Q: What does ML-HSE06+SOC give for Al0.8125Ga0.1875P/Al0.3125Ga0.6875As0.875Sb0.125 on GaP(001) (remark: this method failed a lab check)?
A: The VBO (first layer relative to the second layer) is -1.3 eV.

Q: What does ML-HSE06+SOC give for the Ga0.9375Al0.0625Sb–In0.25Ga0.75As0.75P0.25 heterointerface on InAs(001) (remark: this method failed a lab check)?
A: The VBO (first layer relative to the second layer) is 0.4 eV.